According to ML-r²SCAN+rVV10 with HSE06 band edges, Bi2Se3 monolayer contacted by Ti (10-11) (remark: this method failed a lab check) has a Schottky barrier height for electrons of -0.48 eV.
At the ML-r²SCAN with HSE06 band edges level, Li on Mg's site in MgZn3Se4 [I-42m] (remark: further charges may be stable) shows a trap level Et − Ev (-1/0) of 0.35 eV.
According to ML-hybrid DFT (HSE06), the (10-16) surface of hexagonal SiSn12GeO16 [P63mc] (from the bulk band edges) has an ionization energy of 5.60 eV.
At the ML-DFT (LDA) level, the (121) surface of orthorhombic SrZn5Fe2 [Immm] shows a work function of 3.96 eV.
According to ML-r²SCAN+rVV10, Ni(111) on NbO(110) (niobium monoxide structure) (remark: this method failed a lab check) has an interfacial cleavage energy of 3.35 J/m².
At the ML-DFT (r2SCAN) level, monoclinic La3Rh2Au2P4 [Pm] shows a predicted energy band gap of 0.00 eV.
At the ML-r²SCAN with hybrid band edges level, a GaN channel with an a-Pr0.6Sc0.4O1.5 dielectric (remark: a learned potential made the glass; this method failed a lab check; 4f levels left out) shows an electron barrier height of 1.59 eV.
According to ML-DFT (r2SCAN), the (001) surface of orthorhombic SrCaAl [Pnma] has an E_surf of 0.56 J/m².
According to ML-DFT (r2SCAN), paired As-on-Rh and Rh-on-As antisites in tetragonal Mn3As14P2Rh21 [P-4m2] (charge: 0) has a ΔE for site exchange of a nearby atom pair of 2.58 eV.
At the ML-r²SCAN+rVV10 level, amorphous Al30.2Si10.1O48.4N11.4 (remark: a learned potential made the glass) shows a Young's modulus of 157 GPa.
According to ML-HSE06+SOC, the In0.8125Al0.1875P/In0.6875Ga0.3125P heterojunction, pseudomorphic on In0.5625Al0.4375As(110) (remark: this method failed a lab check) has a CBO (second layer − the first layer) of -0.23 eV.
According to ML-DFT (r2SCAN), SrPd3Si5 [R3m] has an E_form of -0.44 eV per atom.
According to ML-r²SCAN+rVV10, the (001) surface of triclinic Cs4Re6(CN)4Te9 [P-1] (from the bulk band edges) has an ionization energy of 3.57 eV.
According to ML-hybrid DFT (HSE06), Ba4AcScAu2O12 [Cm] has a clamped-ion dielectric permittivity ε(∞) of 4.59.
At the ML-r²SCAN with HSE06's shift level, amorphous antimony-tellurium-selenium-sulfur (26 at.% Sb, 27 at.% Te, 29 at.% Se and 18 at.% S) (remark: a learned potential made the glass; this method failed a lab check) shows a predicted Tauc band gap of 0.91 eV.
At the ML-DFT (r2SCAN) level, triclinic Sr4CaYGe4 [P-1] shows a bulk elastic modulus of 38.7 GPa.
According to ML-r²SCAN+rVV10 with HSE06 band edges, P-3m1 La2O3(01-11) on R-3 MgTiO3(01-12) has a VBO (film − the substrate) of 0.69 eV.
At the ML-r²SCAN+rVV10 with HSE06 band edges level, a hexagonal MoTe2 (0001)/tetragonal Sr4As2O (001) junction shows a VBO (film − the substrate) of -0.51 eV.
At the ML-DFT (r2SCAN) level, amorphous SiO2/HfO2 with an oxide layer of 75% Sc and 25% Ge (remark: a learned potential made the glass; this method failed a lab check; the HfO2 is largely crystalline) shows a Vt shift of -0.119 V.
At the ML-r²SCAN with HSE06 band edges level, Mg on Ga's site in GaAlP2 [R3m] (in the growth that favours it most) (remark: further charges may be stable) shows a formation energy (EF = Eg/2) of 0.56 eV.
According to ML-hybrid DFT (HSE06), amorphous Si16.3Al11.5La7.8Mg1.5O63 (remark: a learned potential made the glass) has a predicted gap with tail states of 5.63 eV.
At the ML-r²SCAN+rVV10 level, amorphous Si23.9Hf5.8Al4.4O65.9 (remark: a learned potential made the glass) shows an energy of formation ΔEf of -3.09 eV per atom.
According to ML-DFT (r2SCAN), cubic W7Pu2N9 [Fm-3m] has an E_form of -0.63 eV per atom.
According to ML-DFT (r2SCAN), amorphous Si31.3Ge2O66.7 (remark: a learned potential made the glass) has an ε(0) of 3.84.